Machine-learning estimates, not calculations

Fm-3m Ni(110) on R-3m SnSb2Te4(0001) | ML-predicted r²SCAN+rVV10 (remark: this method failed a lab check: work of separation) | separation work: 2.19 J m-2
hexagonal Ti (0001)/cubic CaS (100) | ML-predicted r²SCAN+rVV10 (remark: this method failed a lab check: work of separation) | separation work: 1.28 J m-2
hexagonal Zr (0001)/cubic LaRu2 (110) | ML-predicted r²SCAN+rVV10 | separation work: 4.22 J m-2
trigonal Ta2C (0001)/rhombohedral Ni3S2 (10-11) | ML-predicted r²SCAN+rVV10 | separation work: 3.6 J m-2
Pm-3m NbIr3(100) on R-3m CdCN2(11-20) | ML-predicted r²SCAN+rVV10 (remark: this method failed a lab check: work of separation) | separation work: 2.14 J m-2
monoclinic InNbO4 (010)/orthorhombic CaPtO3 (110) | ML-predicted r²SCAN+rVV10 | separation work: 1.98 J m-2
tetragonal CoPt (101)/tetragonal TaBO4 (110) | ML-predicted r²SCAN+rVV10 (remark: this method failed a lab check: work of separation) | separation work: 1.29 J m-2
rhombohedral Bi2Se3 (0001)/tetragonal Sr4As2O (101) | ML-predicted r²SCAN+rVV10 | separation work: 0.59 J m-2
tetragonal TiAlN2 (110) [rock salt (100)]/orthorhombic PtGeSe (100) | ML-predicted r²SCAN+rVV10 (remark: this method failed a lab check: work of separation) | separation work: 1.93 J m-2
P-3m1 Er2O2Se(01-11) on P42/nmc ZrO2(001) | ML-predicted r²SCAN+rVV10 | separation work: 1.26 J m-2
cubic Ag (100)/orthorhombic Sr3GeO (010) | ML-predicted r²SCAN+rVV10 (remark: this method failed a lab check: work of separation) | separation work: 0.94 J m-2
trigonal CaMg2Bi2 (0001)/cubic Na2Se (111) | ML-predicted r²SCAN+rVV10 | separation work: 0.85 J m-2
Pnma PtSi(100) on Pbam PbZrO3(011) | ML-predicted r²SCAN+rVV10 (remark: this method failed a lab check: work of separation) | separation work: 2.09 J m-2
cubic Cr3Si (100)/cubic HoTe (100) | ML-predicted r²SCAN+rVV10 | separation work: 2.45 J m-2
cubic LiGa (110)/cubic SmRh (111) | ML-predicted r²SCAN+rVV10 | separation work: 2.38 J m-2
tetragonal NbGa3 (101)/orthorhombic Pd7Se4 (010) | ML-predicted r²SCAN+rVV10 | separation work: 2.87 J m-2
F-43m NiMnSb(111) on P-3m1 Sb2Te(0001) | ML-predicted r²SCAN+rVV10 | separation work: 1.66 J m-2
cubic Ti3InN (110)/orthorhombic Ba2PdF6 (100) | ML-predicted r²SCAN+rVV10 (remark: this method failed a lab check: work of separation) | separation work: 2.15 J m-2
cubic Fe (100)/cubic InP (110) | ML-predicted r²SCAN+rVV10 (remark: this method failed a lab check: work of separation) | separation work: 2.42 J m-2
cubic Nb (100)/cubic RhSi (100) | ML-predicted r²SCAN+rVV10 | separation work: 4.13 J m-2
P63/mmc PtSn(10-10) on Fd-3m LaRh2(100) | ML-predicted r²SCAN+rVV10 | separation work: 3.01 J m-2
trigonal Ac2O3 (0001)/cubic BAs (111)A | ML-predicted r²SCAN+rVV10 | separation work: 1.58 J m-2
hexagonal ThIr5 (10-10)/cubic TaN (100) | ML-predicted r²SCAN+rVV10 | separation work: 4 J m-2
hexagonal Ti (0001)/tetragonal ZnIn2Se4 (001) | ML-predicted r²SCAN+rVV10 (remark: this method failed a lab check: work of separation) | separation work: 2.94 J m-2
cubic TiC (100)/hexagonal AuSn (10-10) | ML-predicted r²SCAN+rVV10 | separation work: 1.27 J m-2
hexagonal AuSn (10-10)/tetragonal Cr5B3 (001) | ML-predicted r²SCAN+rVV10 | separation work: 3.04 J m-2
tetragonal MnPt (110)/rhombohedral LiNbO3 (11-20) | ML-predicted r²SCAN+rVV10 (remark: this method failed a lab check: work of separation) | separation work: 1.51 J m-2
trigonal SiTe2 (01-11)/rhombohedral KLaO2 (10-14) | ML-predicted r²SCAN+rVV10 (remark: this method failed a lab check: work of separation) | separation work: 0.42 J m-2
cubic Cu (110)/orthorhombic Rh2S3 (010) | ML-predicted r²SCAN+rVV10 (remark: this method failed a lab check: work of separation) | separation work: 2.43 J m-2
monoclinic Ir4Si5 (001)/orthorhombic Cu3AsS4 (010) | ML-predicted r²SCAN+rVV10 (remark: this method failed a lab check: work of separation) | separation work: 2.1 J m-2
Fm-3m Co(111) on I4/mmm Cs2HgO2(001) | ML-predicted r²SCAN+rVV10 (remark: this method failed a lab check: work of separation) | separation work: 0.41 J m-2
tetragonal TiSb2 (110)/cubic ZnSe (110) | ML-predicted r²SCAN+rVV10 (remark: this method failed a lab check: work of separation) | separation work: 0.81 J m-2